rhombohedral Sr4CaCdSb3P [R-3] was studied in ML-r2SCAN+rVV10, where its electron effective mass for density of states calculations equals 0.72 m₀.

Within ML-r2SCAN, tetragonal Ce2MgBiBTe3S4 [I4/m] is found to have an electron effective mass for density of states calculations of 1.75 m₀.

Mn3CuNiO8 [P-1] was studied in ML-r2SCAN+U, where its electron effective mass for density of states calculations equals 2.8 m₀.

orthorhombic KSmMo2O8 [Pbcn] was studied in ML-r2SCAN, where its electron effective mass for density of states calculations equals 3.8 m₀.

Within ML-r2SCAN+rVV10, C2H6AlBr3Te [Pbcm] is found to have an electron effective mass for density of states calculations of 1.42 m₀.

Within ML-r2SCAN+U, LaPO3 [P21/c] is found to have an electron effective mass for density of states calculations of 10.2 m₀.

Within ML-r2SCAN+rVV10, La3AsTe3 [P63/m] is found to have an electron effective mass for density of states calculations of 0.80 m₀.

tetragonal Li2Mg5S6 [P4_2/nmc] was studied in ML-r2SCAN, where its electron effective mass for density of states calculations equals 0.38 m₀.

Within ML-r2SCAN, cubic HgIr2S4 [Fd-3m] is found to have an electron effective mass for density of states calculations of 0.68 m₀.

Within ML-r2SCAN+rVV10, orthorhombic RbCdI3 [Pnma] is found to have an electron effective mass for density of states calculations of 0.85 m₀.

monoclinic LiSbSiO5 [C2/c] was studied in ML-r2SCAN, where its electron effective mass for density of states calculations equals 0.52 m₀.

Within ML-r2SCAN+rVV10, monoclinic TlNpBr5 [C2/c] is found to have an electron effective mass for density of states calculations of 11.3 m₀.

Within ML-r2SCAN, orthorhombic K2LiAgSe2 [Ibam] is found to have an electron effective mass for density of states calculations of 0.257 m₀.

triclinic NaAlSe2 [P-1] was studied in ML-r2SCAN+rVV10, where its electron effective mass for density of states calculations equals 0.27 m₀.

orthorhombic TlFeO(CO3) [P2_12_12] was studied in ML-r2SCAN+U, where its electron effective mass for density of states calculations equals 13.9 m₀.

tetragonal Rb3InBr4 [I4/mmm] was studied in ML-r2SCAN+rVV10, where its electron effective mass for density of states calculations equals 1.33 m₀.

monoclinic Fr2RbLi6Cl9 [Cc] was studied in ML-r2SCAN+rVV10, where its electron effective mass for density of states calculations equals 0.45 m₀.

Within ML-r2SCAN+U, monoclinic RuWO5 [C2/c] is found to have an electron effective mass for density of states calculations of 2.06 m₀.

Within ML-r2SCAN+U, MnS2O4 [Cm] is found to have an electron effective mass for density of states calculations of 4.4 m₀.

Within ML-r2SCAN+rVV10, orthorhombic KNaSe3 [Cmc2_1] is found to have an electron effective mass for density of states calculations of 0.94 m₀.

rhombohedral SrHf(LaO3)2 [R-3] was studied in ML-r2SCAN, where its electron effective mass for density of states calculations equals 3.8 m₀.

triclinic NaLaMnHfO6 [P1] was studied in ML-r2SCAN+U, where its electron effective mass for density of states calculations equals 1.65 m₀.

Within ML-r2SCAN, rhombohedral Rb2YbBe2F8 [R-3m] is found to have an electron effective mass for density of states calculations of 0.45 m₀.

monoclinic Sr4MnRuWO11 [C2/m] was studied in ML-r2SCAN+U, where its electron effective mass for density of states calculations equals 3.1 m₀.

Within ML-r2SCAN+U, orthorhombic LiVF4 [Pna2_1] is found to have an electron effective mass for density of states calculations of 19.9 m₀.

Within ML-r2SCAN, monoclinic Ag3(BF4)2 [P2_1/c] is found to have an electron effective mass for density of states calculations of 1.09 m₀.

cubic K4GdNp3O12 [Im-3m] was studied in ML-r2SCAN, where its electron effective mass for density of states calculations equals 6.2 m₀.

Within ML-r2SCAN+rVV10, tetragonal HgZn4SeS4 [I-4] is found to have an electron effective mass for density of states calculations of 0.157 m₀.

triclinic Sc2BiRuWO9 [P-1] was studied in ML-r2SCAN+U, where its electron effective mass for density of states calculations equals 4.4 m₀.

GdTl2Cr2NiF13 [C2/c] was studied in ML-r2SCAN+U, where its electron effective mass for density of states calculations equals 5.0 m₀.

Within ML-r2SCAN+rVV10, tetragonal SrBeSi2S6 [I4/mcm] is found to have an electron effective mass for density of states calculations of 1.17 m₀.

Within ML-r2SCAN+rVV10, rhombohedral H3C9NF9 [R-3m] is found to have an electron effective mass for density of states calculations of 5.2 m₀.